Within ML-r2SCAN+rVV10 with HSE06 band edges, the CoAl(110)/YF$_{3}$(111) (β-YF3 type) interface is found to have an electron barrier of 3.85 eV.

KAg$_{2}$PSe$_{4}$ [P312, trigonal] was studied in ML-r2SCAN+rVV10, where its mean electron mass equals 0.29 m_e.

The (101) face of Cr$_{19}$S$_{30}$ [P$\bar{1}$, triclinic] was studied in ML-r2SCAN, where its work function equals 5.50 eV.

Ho$_{2}$Mg [Cmcm, orthorhombic] was studied in ML-r2SCAN+rVV10 (remark: 4f levels left out), where its predicted band gap equals 0.00 eV.

Sr$_{3}$GaS$_{5}$ [Pnma, orthorhombic] was studied in ML-r2SCAN, where its energy of formation equals -1.85 eV/atom.

Within ML-PBEsol, the (110) surface of CoAgZn6 [Pmm2] is found to have a surface energy of 1.18 J/m2.

Sr$_{3}$Fe$_{4}$Ge$_{8}$Rh$_{6}$ [R3m, rhombohedral] was studied in ML-r2SCAN, where its shear modulus equals 44.9 GPa.

Ti$_{2}$Sn$_{3}$Ir$_{4}$Pt$_{5}$ [Imm2, orthorhombic] was studied in ML-PBEsol+SOC, where its phonon-limited resistivity at 300 K equals 55 μΩ cm.

P-4m2 InGaP2(100) [zincblende (110)] on P21 Te2O5(001), fit 2 was studied in ML-r2SCAN+rVV10 (remark: this method failed a lab check), where its work of separation equals 0.96 J/m².

Sn(OH)Br [P2$_{1}$/m, monoclinic] was studied in ML-r2SCAN, where its mean linear thermal expansion at 300 K equals 24.9 ppm/K.

Within ML-r2SCAN+D3, amorphous S$_{72}$Ge$_{16}$Ga$_{12}$ (remark: a learned potential made the glass) is found to have a predicted gap without tail states of 2.03 eV.

Aluminum interstitial migration in InAl$_{3}$P$_{4}$ [P$\bar{4}$3m, cubic] (ion charge: 3, path: the easiest) was studied in ML-r2SCAN on a learned potential's paths, where its migration barrier equals 1.66 eV.

The (111) face of Ag$_{2}$MgCl$_{4}$ [Pbam, orthorhombic] (from the bulk band edges) was studied in ML-r2SCAN, where its ionization energy equals 6.71 eV.

Within ML-r2SCAN+rVV10 with HSE06 band edges, a $\mathrm{H_{i}}$ center in Ca$_{2}$Bi$_{2}$Se$_{5}$ [P$\bar{3}$m1, trigonal] (in the growth regime where the defect forms most readily) (remark: further charges may be stable) is found to have a formation energy with Fermi level in mid gap of 1.38 eV.

As3Ga [P4/mmm] was studied in ML-r2SCAN, where its plasma frequency equals 7.11 eV.

The (01$\bar{4}$) face of TeSO$_{4}$ [P$\bar{1}$, triclinic] (from the bulk band edges) was studied in ML-HSE06, where its ionization energy equals 7.58 eV.

Within ML-r2SCAN, Ba$_{2}$YSbS$_{6}$ [Fm$\bar{3}$m, cubic] is found to have an electronic permittivity by r2SCAN of 7.02.

amorphous Zn68Ta32 oxide was studied in ML-r2SCAN (remark: a learned potential made the glass), where its static dielectric constant equals 16.2.

A neutral O vacancy in BaCr2VO6 [Cmcm] (O-rich) was studied in ML-r2SCAN+U, where its defect formation energy equals 5.03 eV.

Within ML-PBEsol, the (20$\bar{1}$) face of Sc$_{5}$O$_{2}$N$_{3}$ [C2/m, monoclinic] is found to have a work function of 2.07 eV.

Within ML-r2SCAN with hybrid band edges, amorphous Al$_{0.8}$Ta$_{0.2}$O$_{1.03}$N$_{0.44}$/Si (remark: a learned potential made the glass; this method failed a lab check) is found to have an electron barrier of 0.91 eV.

Within an ML model of a dielectric-dependent hybrid+SOC, the Ca$_{0.5}$Pb$_{0.5}$TiO$_{3}$/K$_{0.5}$Na$_{0.5}$NbO$_{3}$ interface (substrate: PbSnO$_{3}$(001)) (remark: this method failed a lab check) is found to have an electron barrier from the first layer into the second of -0.42 eV.

Within ML-r2SCAN with HSE06 band edges, the ZrNi/ZnO(10$\bar{1}$0) interface (remark: this method failed a lab check) is found to have an electron barrier of -0.28 eV.

amorphous Te$_{80}$Sb$_{12}$Se$_{8}$ was studied in ML-r2SCAN with HSE06's shift (remark: a learned potential made the glass; this method failed a lab check), where its predicted Tauc gap equals 0.50 eV.

In0.5625Al0.0625Ga0.375As/AlAs on InP(001) was studied in ML-HSE06+SOC (remark: this method failed a lab check), where its hole barrier from the first layer into the second equals 0.37 eV.

Within ML-r2SCAN+rVV10, the Ag(110)/ML GeS junction is found to have a unrelaxed work of separation of 0.88 J/m².

Within ML-HSE06, Sn on B's site in Ca3(BO3)2 [R-3c] (remark: further charges may be stable) is found to have a transition level above valence band (0/-1) of 3.43 eV.

Within ML-r2SCAN, Fr$_{2}$LiGaF$_{6}$ [P$\bar{3}$m1, trigonal] is found to have an energy of formation of -3.07 eV/atom.

germanium monoselenide (GeSe) [R3m, rhombohedral] was studied in ML-r2SCAN+rVV10, where its mean electron mass equals 0.201 m_e.

Within an ML model of a dielectric-dependent hybrid+SOC, the SrSnO$_{3}$/BaGeO$_{3}$ interface (substrate: LaScO$_{3}$(001)) (remark: this method failed a lab check) is found to have an electron barrier from the first layer into the second of -1.85 eV.

the Ir(111)/In$_{2}$O$_{3}$(01$\bar{1}$2) (corundum structure) interface was studied in ML-r2SCAN+rVV10 with HSE06 band edges, where its electron barrier equals 0.17 eV.

Within ML-r2SCAN+rVV10, amorphous HfO$_{2}$-SiO$_{2}$-La$_{2}$O$_{3}$ (28.4 mol% SiO$_{2}$ and 9.3 mol% La$_{2}$O$_{3}$, balance HfO$_{2}$) (remark: a learned potential made the glass) is found to have a density of 7.03 g/cm³.